Crystal	Functional	Remark	Elastic modulus [GPa]
a-Hf0.39Al0.26La0.21Si0.14O1.765	ML-r2SCAN+rVV10	a learned potential made the glass	113